Estimates, from a fitted model

ML-estimated atomic volume [Å³/atom]
Sr3Mg2P4H10O20 | 10.1
Ho₂Se₄SO₁₄ | 14.4
TbPdPb | 22
orthorhombic Na₂CoB₁₀ [Pbam] | 9.2
La2HfSrO6 | 15.2
Ba₂V₂C₁₂O₇ | 14.5
CsGa | 40
Li2PSO11 | 14.2
C₇H₅Br₂O₂Ru | 14.1
PrGa₆ | 19.9
Ga₀.₉₃In₀.₀₇P | 21
tetragonal EuAg₂Ge₂ [I4/mmm] | 21
Rb₂SnBr₄.₅I₁.₅ | 37
NaYCuAs₂O₈ | 13.3
SnGeSe | 25
Cs₄KFe₂AgF₁₂ | 18.0
monoclinic ClH₁₁CuC₅O₇W [P2₁] | 10.3
K3Mn4As3H12O19 | 11.4
C₃₀V₃₀CuF₆N₆O₂ | 9.9
V₃H₁₈Mn₅Se₆Br₂O₂₁ | 12.0
P₄H₅BrS₃ | 18.2
K₆Cl₄O | 29
K₂In₃AuSe₆ | 30
KSiIO6 | 14.0